These calculated values have been blurred a little, so none is exact

When a complex of an extra F atom between lattice sites and interstitial F at nearest-neighbour separation in fluorite CaF2 is calculated with approximate HSE06 (remark: the host may rearrange around F_i(+1)), the binding energy (positive if they attract) (F_i(0) + F_i(+1) → F_i–F_i(+1)) is 0.22 eV.
We ran approximate HSE06 on a C_O substitution paired with Sr on the Hf site in polar orthorhombic HfO2 and found that its binding energy (positive if they attract) (C_O(+3) + Sr_Hf(-2) → C_O–Sr_Hf(+1)) is 2.34 eV.
We ran approximate HSE06 on substitutional Si on the Hf site as a nearest neighbour of a single W atom replacing Hf in HfZrO4 [Pc] (an ordered alloy) and found that its association energy for Si_Hf(0) + W_Hf(+1) → Si_Hf–W_Hf(+1) is 0.65 eV.
When the Sn-on-Si substitution in the first coordination shell of S on the O sublattice in alpha-quartz SiO2 is calculated with approximate HSE06 (remark: the host may rearrange around S_O–Sn_Si(-1)), the stabilization energy of the pair in S_O(0) + Sn_Si(-1) → S_O–Sn_Si(-1) is 1.2 eV.
We ran approximate HSE06 on the Ge_Zr-Nb_Zr pair in monoclinic ZrO2 and found that its binding energy for E_F pinned at mid-gap is 0.67 eV.
We ran approximate HSE06 on In on Ga's site next to Zn on Ga's site in beta-Ga2O3 [C2/m] and found that its pair binding energy at total charge -1 is 0.29 eV.
When the H_i defect with the H_i defect as its nearest neighbour in tetragonal SrTiO3 is calculated with approximate HSE06 (remark: sensitive to the host's soft mode; the perfect host can distort, which the reference lacks), the charge-neutral pair binding energy is 0.17 eV.
We ran approximate HSE06 on Si on Al's site next to Y on Al's site in alpha-Al2O3 [R-3c] and found that its binding energy of the +1 complex is 0.14 eV.
We ran approximate HSE06 on one C atom in place of a host O atom with a single W atom replacing In as its nearest neighbour in bixbyite In2O3 [Ia-3] (remark: a level of C_O–W_In may be missing) and found that its binding energy for all-neutral constituents is 2.82 eV.
We ran approximate HSE06 on the 1NN complex of the Al-on-Ge substitution with B at a site normally held by Ge in germanium and found that its binding energy (positive if they attract) (Fermi level at the conduction band's bottom) is -0.23 eV.
We ran approximate HSE06 on the 1NN complex of substitutional Be on the Al site with substitutional Ga on the Al site in wurtzite AlN and found that its binding energy (positive if they attract) (between neutral defects) is -0.69 eV.
When tin substituting for gallium beside sulfur substituting for arsenic in zinc-blende GaAs [F-43m] is calculated with approximate HSE06, the binding energy, neutral complex from neutral partners is 0.6 eV.
When Al on Y's site next to a vacancy of O in bixbyite Y2O3 is calculated with approximate HSE06, the binding energy (attraction positive) for Al_Y(0) + v_O(+2) → Al_Y–v_O(+2) is 0.63 eV.
When the O vacancy immediately neighbouring the Si vacancy in orthorhombic Si2N2O is calculated with approximate HSE06 (remark: v_O–v_Si(-4) may not be converged; v_Si(-4) may not be converged; v_Si can rearrange into a lower defect), the energy released by the reaction v_O(0) + v_Si(-4) → v_O–v_Si(-4) is 1.21 eV.
When a complex of B substituting for Ga and substitutional Li on the Ga sublattice in wurtzite GaN is calculated with approximate HSE06, the complex binding energy, B_Ga(0) + Li_Ga(-2) → B_Ga–Li_Ga(-2) is 0.16 eV.
We ran approximate HSE06 on Pt on Si's site next to interstitial Si in silicon (remark: Pt_Si–Si_i(+1) has rearranged away from the named sites) and found that its binding energy for E_F pinned at the valence band's top is 1.86 eV.
When Be in place of one C atom next to Mg on the C site in diamond is calculated with approximate HSE06, the fixed-charge binding energy for Be_C(-1) + Mg_C(0) → Be_C–Mg_C(-1) is 5.34 eV.
We ran approximate HSE06 on Si substituting for N beside Hf at a Si site in β-Si3N4 (remark: Hf_Si–Si_N(+4) may not be converged) and found that its binding energy of the pair in charge state +4 is 3.45 eV.
We ran approximate HSE06 on a nearest-neighbor pair of the In vacancy and substitutional S on the As sublattice in CuAu-I ordered InGaAs2 [P-4m2] (an ordered alloy) (remark: v_In can rearrange into a lower defect) and found that its binding energy when E_F lies at the valence band's top is 0.72 eV.
When a complex of substitutional F on the O sublattice and N in place of one O atom in MgO [Fm-3m] is calculated with approximate HSE06, the fixed-charge binding energy for F_O(+1) + N_O(0) → F_O–N_O(+1) is 0.19 eV.
When a complex of an Ag atom occupying a Zn site and a H atom at an interstitial site in wurtzite ZnO is calculated with approximate HSE06, the binding energy with the Fermi level at the conduction band's bottom is 1.48 eV.
We ran approximate HSE06 on a complex of As in place of one Si atom and a vacancy on the C site in 4H-SiC and found that its energy gain upon As_Si(+1) + v_C(+1) → As_Si–v_C(+2) is 0.44 eV.
We ran approximate HSE06 on the 1NN complex of a single P atom replacing Si with a single N atom replacing O in zircon-type HfSiO4 (remark: N_O–P_Si(+5) may not be converged) and found that its complex binding energy, N_O(+4) + P_Si(+1) → N_O–P_Si(+5) is -0.76 eV.